compound	symmetry	method	B0 [GPa]
Cu₂MgO₄	P4₂/mmc, no. 131	ML-r2SCAN+U	88
Ra₃Sr₃NdYO₈	R3m, no. 160	ML-r2SCAN+rVV10	89
Mn₂In₁₅Co₉F₃₈	I4/mmm, no. 139	ML-r2SCAN+U	61
Sr₅Mg₄Ga	Pm, no. 6	ML-DFT (r2SCAN)	21.4
HgGeCl₆	R-3, no. 148	ML-DFT (r2SCAN)	15.6
Tb₂AlCrNiAu	P-62m, no. 189	ML-DFT (r2SCAN)	93
RbSr₂Ta₂O₆(GaO₃)	P6₃/mmc, no. 194	ML-DFT (r2SCAN)	150
AgCo₃F₉	P2₁/m, no. 11	ML-DFT (r2SCAN)	71
RhPd₂Te₃S₃	P31m, no. 157	ML-r2SCAN+rVV10	63
TiNb₈Mo₃O₃₂	P1, no. 1	ML-DFT (r2SCAN)	126
AlWO₄	Cmmm, no. 65	ML-r2SCAN+U	252
CdMnSe2	P-4m2	ML-r2SCAN+rVV10	54